Surrogate-model predictions

1. orthorhombic ZrSi (010) deposited on cubic Ca (110): estimated r²SCAN+rVV10 work of separation 1.6 J/m²
2. orthorhombic AuSn₄ (110) deposited on hexagonal CdSe (101̄0): estimated r²SCAN+rVV10 (remark: this method failed a lab check: work of separation) work of separation 0.6 J/m²
3. I41/amd LuPO4(100) on P-3m1 MgBr2(0001): estimated r²SCAN+rVV10 work of separation 0.2 J/m²
4. Pmmn Cu3Al(001) on Pmc21 AlInN2(110) [wurtzite (10-10)]: estimated r²SCAN+rVV10 (remark: this method failed a lab check: work of separation) work of separation 1.9 J/m²
5. hexagonal Ta₄AlC₃ (0001) deposited on hexagonal HfB₂ (101̄1): estimated r²SCAN+rVV10 work of separation 4.5 J/m²
6. tetragonal Hf₂Si (101) deposited on cubic GeTe (100): estimated r²SCAN+rVV10 (remark: this method failed a lab check: work of separation) work of separation 2.6 J/m²
7. hexagonal Zr₅Al₃C (0001) deposited on rhombohedral KErS₂ (0001): estimated r²SCAN+rVV10 (remark: this method failed a lab check: work of separation) work of separation 1.1 J/m²
8. cubic ScNiBi (100) deposited on cubic SrTiO₃ (100): estimated r²SCAN+rVV10 work of separation 1.6 J/m²
9. cubic TmAu (110) deposited on hexagonal CdSe (112̄0): estimated r²SCAN+rVV10 (remark: this method failed a lab check: work of separation) work of separation 1.4 J/m²
10. tetragonal Nb₃Si (100) deposited on hexagonal Zn (0001): estimated r²SCAN+rVV10 work of separation 2.9 J/m²
11. 1T'-MoTe₂ (001) deposited on hexagonal Ti₂GaC (101̄0): estimated r²SCAN+rVV10 work of separation 0.8 J/m²
12. hexagonal Hf₃Al₃C₅ (0001) deposited on orthorhombic V₂B₃ (010): estimated r²SCAN+rVV10 work of separation 3.6 J/m²
13. rhombohedral MnTiO₃ (011̄2) deposited on tetragonal WO₃ (001): estimated r²SCAN+rVV10 work of separation 0.9 J/m²
14. monoclinic NbSb₂ (101̄) deposited on hexagonal La₁₀Si₈O₃ (101̄0): estimated r²SCAN+rVV10 work of separation 1.7 J/m²
15. trigonal TiTe₂ (0001) deposited on rhombohedral PtTe (0001): estimated r²SCAN+rVV10 work of separation 0.5 J/m²
16. tetragonal Bi₂O₂Te (112) deposited on defect chalcopyrite ZnAl₂Se₄ (100): estimated r²SCAN+rVV10 work of separation 0.3 J/m²
17. Cmcm Fe3Al2Si4(010) on I4/mmm La2O2Te(103): estimated r²SCAN+rVV10 (remark: this method failed a lab check: work of separation) work of separation 1.5 J/m²
18. C15 ZrW₂ (110) deposited on cubic Laves phase PrPt₂ (110): estimated r²SCAN+rVV10 work of separation 5 J/m²
19. hexagonal BaNiO₃ (112̄0) deposited on rhombohedral BaTiF₆ (112̄0): estimated r²SCAN+rVV10 work of separation 0.7 J/m²
20. Fm-3m ThN(100) on P63/mmc Ti3AlC2(0001): estimated r²SCAN+rVV10 work of separation 2.3 J/m²
21. fcc Pb (100) deposited on cubic ZnSe (110): estimated r²SCAN+rVV10 (remark: this method failed a lab check: work of separation) work of separation 0.4 J/m²
22. hexagonal Ta₂GaC (0001) deposited on rock-salt InTe (110): estimated r²SCAN+rVV10 work of separation 2.6 J/m²
23. Fm-3m La(111) on Fm-3m PbSe(100): estimated r²SCAN+rVV10 (remark: this method failed a lab check: work of separation) work of separation 1.7 J/m²
24. tetragonal Ti₅Te₄ (110) deposited on TiSi₂ (010) [Cmcm]: estimated r²SCAN+rVV10 work of separation 2 J/m²